ML-HSE gives ordered Ga₀.₂₅Al₀.₇₅N (Pmn2₁) a RI of 2.08.